Surrogate-model predictions for known or invented materials (not first-principles results)

Formula	Space group	System	Functional	Remark	Result
orthorhombic SrGa$_{2}$Te$_{4}$(010)/rhombohedral nickel titanate (0001)	-	-	ML-r²SCAN+rVV10	this method failed a lab check	work of separation 0.99 J/m²
Nb$_{2}$RhGa	Pmmm, #47	(001) face	ML-r2SCAN	-	surface energy 2.10 J/m²